According to ML-r2SCAN0, orthorhombic Li14AlBiO10 (Fmm2) has a static relative permittivity of 9.6.
According to ML-r2SCAN and r2SCAN+rVV10, monoclinic AlAsSe3 (C2/m) has a static relative permittivity of 10.7.
According to ML-r²SCAN, monoclinic Lu2CaO4 (C2/m) has a static relative permittivity of 16.5.
According to ML-HSE, Ba3Sr3V4O12 (P-1) has a static relative permittivity of 18.9.
According to ML-r²SCAN, tetragonal MgZrNi2Bi2 (I-42d) has a static relative permittivity of 29.5.
At the ML-r2SCAN+U and HSE06 level, Cs3K3Co2O8 (P-1) shows a static relative permittivity of 8.7.
At the ML-HSE level, monoclinic LuScIn2O6 (P21/m) shows a static relative permittivity of 21.2.
According to ML-r²SCAN, tetragonal TaO(SbO4) (P4/nmm) has a static relative permittivity of 18.2.
At the ML-r2SCAN and r2SCAN+rVV10 level, SrCaAg4C4O12 (P-3) shows a static relative permittivity of 8.9.
At the ML-r²SCAN level, monoclinic Rb2K3IO6 (C2/m) shows a static relative permittivity of 8.2.
According to ML-HSE, triclinic MgLa6O4(PO4)4 (P-1) has a static relative permittivity of 15.4.
At the ML-r²SCAN level, orthorhombic TiSi2N4 (Pbca) shows a static relative permittivity of 18.6.